Surrogate-model predictions

tetragonal AlInAs2 (001) [zincblende (100)] with a CsCl-type TbMg (100) overlayer by surrogate r2SCAN+rVV10 (remark: this method failed a lab check: work of separation) -> interface separation energy 2.42 J m-2
trigonal BaMg2Sb2 (10-11) with a cubic NbN (100) overlayer by surrogate r2SCAN+rVV10 (remark: this method failed a lab check: work of separation) -> interface separation energy 0.91 J m-2
layered LiNbO2 (0001) with a tetragonal Pd4Se (100) overlayer by surrogate r2SCAN+rVV10 (remark: this method failed a lab check: work of separation) -> interface separation energy 1.48 J m-2
rhombohedral HgIn (11-20) with a hexagonal Hf (10-11) overlayer by surrogate r2SCAN+rVV10 -> interface separation energy 2.55 J m-2
P42/mnm TaO2(110) on Pnma Ni2Si(100) by surrogate r2SCAN+rVV10 -> interface separation energy 1.87 J m-2
P63/mmc MoTe2(0001) on R-3m AgScO2(11-20) by surrogate r2SCAN+rVV10 -> interface separation energy 0.43 J m-2
orthorhombic Pd7Se4 (110) with a monoclinic TaSe3 (10-1) overlayer by surrogate r2SCAN+rVV10 -> interface separation energy 0.74 J m-2
rhombohedral CuInO2 (01-12) with an orthorhombic ScGe (111) overlayer by surrogate r2SCAN+rVV10 (remark: this method failed a lab check: work of separation) -> interface separation energy 1.27 J m-2
orthorhombic NiGe (001) with a tetragonal NbPd3 (001) overlayer by surrogate r2SCAN+rVV10 -> interface separation energy 3.52 J m-2
I4/mcm Mo2B(101) on Fm-3m Ag(111) by surrogate r2SCAN+rVV10 -> interface separation energy 2.69 J m-2
C2/c Ta6S(100) on P21/c TaON(100) by surrogate r2SCAN+rVV10 (remark: this method failed a lab check: work of separation) -> interface separation energy 2.32 J m-2
cubic Cu3VS4 (100) with a body-centered cubic Nb (100) overlayer by surrogate r2SCAN+rVV10 (remark: this method failed a lab check: work of separation) -> interface separation energy 2.71 J m-2
orthorhombic perovskite LaCrO3 (100) with an orthorhombic Ir2Si (010) overlayer by surrogate r2SCAN+rVV10 (remark: this method failed a lab check: work of separation) -> interface separation energy 2.07 J m-2
cubic Ir (111) with a cubic LaCd (111) overlayer by surrogate r2SCAN+rVV10 -> interface separation energy 3.42 J m-2
F-43m CdS(100) on Fm-3m BaO(100) by surrogate r2SCAN+rVV10 -> interface separation energy 0.8 J m-2
monoclinic PbTi3O7 (001) with an α-W (111) overlayer by surrogate r2SCAN+rVV10 (remark: this method failed a lab check: work of separation) -> interface separation energy 2.49 J m-2
Fm-3m Ir2P(111) on P63/m Si3N4(0001) by surrogate r2SCAN+rVV10 (remark: this method failed a lab check: work of separation) -> interface separation energy 2.99 J m-2
cubic Ir (111) with a hexagonal NbB2 (11-20) overlayer by surrogate r2SCAN+rVV10 -> interface separation energy 4.65 J m-2
LaPO4 (010) covered by Hf (0001) by surrogate r2SCAN+rVV10 (remark: this method failed a lab check: a work of adhesion's change between two substrates) -> work of interfacial separation per unit area 1.03 J m-2
cubic TiPtSn (110) with a hexagonal C (0001) overlayer by surrogate r2SCAN+rVV10 (remark: this method failed a lab check: work of separation) -> interface separation energy 0.49 J m-2
cubic K2Se (111) with a cubic Rb2O (111) overlayer by surrogate r2SCAN+rVV10 -> interface separation energy 0.27 J m-2
4H SiC (0001)B with an orthorhombic InS (101) overlayer by surrogate r2SCAN+rVV10 -> interface separation energy 1.74 J m-2
monoclinic Cu6Sn5 (001) with a cubic Laves phase YRh2 (110) overlayer by surrogate r2SCAN+rVV10 -> interface separation energy 3.09 J m-2
tetragonal PbClF (001) with an antiferroelectric PbZrO3 (001) overlayer by surrogate r2SCAN+rVV10 -> interface separation energy 1.01 J m-2
cubic TiIr3 (111) with a monoclinic TaSb2 (10-1) overlayer by surrogate r2SCAN+rVV10 -> interface separation energy 2.47 J m-2
I4/mmm In(101) on P6/mmm SrAg5(10-10) by surrogate r2SCAN+rVV10 -> interface separation energy 1.46 J m-2
Pnma CaZrO3(100) on R-3m SrCN2(01-12) by surrogate r2SCAN+rVV10 -> interface separation energy 1.32 J m-2
Pbcn W2C(010) on R-3m SmSI(0001) by surrogate r2SCAN+rVV10 (remark: this method failed a lab check: work of separation) -> interface separation energy 0.87 J m-2
cubic Nb3Sn (100) with a C49 HfGe2 (001) overlayer by surrogate r2SCAN+rVV10 -> interface separation energy 2.95 J m-2
rutile-structured SiO2 (110) covered by Al3Sc (111) by surrogate r2SCAN+rVV10 (remark: this method failed a lab check: a work of adhesion's change between two substrates) -> work of interfacial separation per unit area 1.25 J m-2
P4/nmm ZrSiSe(001) on Fd-3m MgCu2(100) by surrogate r2SCAN+rVV10 -> interface separation energy 1.2 J m-2
Mo5Si3 (101) covered by Fe (110) by surrogate r2SCAN+rVV10 (remark: this method has passed no lab check, and failed one on pairs that react) -> work of interfacial separation per unit area 4.32 J m-2